| Crystal | Space group | System | Functional | Remark | Result |
|---|---|---|---|---|---|
| AgPdSc2 | Fm-3m, #225 | - | ML-r2SCAN meta-GGA | - | bulk resistivity at room temperature 18 μΩ cm |
| ScSb3Te6 | R-3m, #166 | B_{Te} | an ML model of the study of a defect (r2SCAN+rVV10, against HSE06's band edges) | further charges may be stable | formation energy of the defect with the Fermi level at mid-gap, under growth conditions that favour it 2.9 eV |
| ML HfS2 contacted by Ti(11-20) | - | - | ML-r2SCAN+rVV10 | - | unrelaxed work of adhesion 3.7 J/m2 |
| Rh6InSc8 | P-6m2, #187 | - | ML-r2SCAN meta-GGA | - | bulk resistivity at room temperature 28 μΩ cm |
| β-Al1.25In0.5Ga0.25O3–β-Ga0.75Al1.25O3 heterointerface, strained to β-Al1.5In0.5O3 (001) | - | - | an ML model of a dielectric-dependent hybrid + SOC | this method failed a lab check | Ec(β-Al1.25Ga0.75O3) - Ec(β-Al1.25In0.5Ga0.25O3) 0.6 eV |
| Bi2Mn2Ba3As2 | C2/m, #12 | - | ML-r2SCAN+rVV10 | - | plasma frequency 1.0 eV |
| Ba9BiV5O24 | Cm | - | ML-HSE06 hybrid DFT | - | estimated bandgap energy 4.0 eV |
| (CH4)(C3Se4) | P21/c | - | ML-r2SCAN+rVV10 | - | estimated bandgap energy 1.9 eV |
| film of Pm-3n W(110) on P4/nmm BiOCl(001) | - | - | ML-r2SCAN+rVV10 | this method failed a lab check | work of separation 0.9 J/m2 |
| β-Al1.25In0.25Ga0.5O3–β-Ga1.5Al0.5O3 heterointerface, strained to β-Al1.5Ga0.5O3 (010) | - | - | an ML model of a dielectric-dependent hybrid + SOC | this method failed a lab check | Ev(β-Al1.25In0.25Ga0.5O3) - Ev(β-Al0.5Ga1.5O3) -0.2 eV |
| Ga(010)/Al2SiO5(101) | - | - | ML-r2SCAN+rVV10 with HSE06 band edges | - | Schottky barrier Φn 2.8 eV |
| Zn3Rb2O4 | C2/c, #15 | - | ML-r2SCAN meta-GGA | - | bulk modulus K 75 GPa |
| YCo5 on Si(001), with segregated N | - | - | ML-r2SCAN meta-GGA | - | interfacial energy σ -0.2 J/m2 |
| GeSbSe glass (atomic ratio Ge:Sb:Se = 31:31:38) | - | - | ML-r2SCAN+rVV10 | a learned potential made the glass | elastic modulus 30 GPa |
| β-Al1.25Ga0.75O3/β-Al0.5Ga1.5O3 on β-Al0.5Ga1.5O3(001) | - | - | an ML model of a dielectric-dependent hybrid + SOC | this method failed a lab check | Ev(β-Al1.25Ga0.75O3) - Ev(β-Al0.5Ga1.5O3) -0.2 eV |
| La–Si–Sc–O glass (21.6 at.% La, 11 at.% Si, 5.3 at.% Sc and 62.2 at.% O) | - | - | ML-HSE06 hybrid DFT | a learned potential made the glass | estimated band gap (tail states included) 5.4 eV |